Surrogate-model predictions

[ML-predicted r2SCAN+rVV10] fcc Co(100)/C15 MgCu2(100): W_sep = 3.49 J/m^2
[ML-predicted r2SCAN+rVV10] cubic SrHg(100)/L12 VRh3(111): W_sep = 2.54 J/m^2
[ML-predicted r2SCAN+rVV10] WC-type ZrTe(10-11)/orthorhombic NiGe(101): W_sep = 2.57 J/m^2
[ML-predicted r2SCAN+rVV10] orthorhombic Ca2Ge(100)/tetragonal HgCdTe2(001) [zincblende (100)]: W_sep = 1.28 J/m^2
[ML-predicted r2SCAN+rVV10] RuAl(110) on Ta2O5(100) (B-type pentoxide structure) (remark: this method failed a lab check: a work of adhesion's change between two substrates): W_sep = 1.5 J/m^2
[ML-predicted r2SCAN+rVV10] tetragonal Ta4N5(001)/cubic TiRu(100): W_sep = 3.65 J/m^2
[ML-predicted r2SCAN+rVV10] P6/mmm HfB2(10-11) on Pm-3m ScAl3(110): W_sep = 3.01 J/m^2
[ML-predicted r2SCAN+rVV10] tetragonal KAlF4(001)/β-TeO3(01-12): W_sep = 0.27 J/m^2
[ML-predicted r2SCAN+rVV10] Fm-3m ZrB12(110) on P6/mmm TaB2(10-11): W_sep = 3.09 J/m^2
[ML-predicted r2SCAN+rVV10] antiperovskite Ti3InN(100)/cubic InP(100) (remark: this method failed a lab check: work of separation): W_sep = 3.39 J/m^2
[ML-predicted r2SCAN+rVV10] tetragonal TaTe4(100)/cubic SrTe(100) (remark: this method failed a lab check: work of separation): W_sep = 0.34 J/m^2
[ML-predicted r2SCAN+rVV10] Ru(0001) on anti-CdI2-type Nb2C(01−11) (remark: this method has passed no lab check, and failed one on pairs that react): W_sep = 4.81 J/m^2
[ML-predicted r2SCAN+rVV10] Y(0001) on rock salt-type NaCl(001) (remark: this method failed a lab check: a work of adhesion's change between two substrates): W_sep = 0.43 J/m^2
[ML-predicted r2SCAN+rVV10] cubic ScPdSb(100)/cubic PbTe(100): W_sep = 1.38 J/m^2
[ML-predicted r2SCAN+rVV10] Pm-3m SrHg(100) on P-3m1 Ta2C(0001): W_sep = 2.52 J/m^2
[ML-predicted r2SCAN+rVV10] P-3m1 Ta2C(01-11) on Fm-3m ThP(100): W_sep = 2.19 J/m^2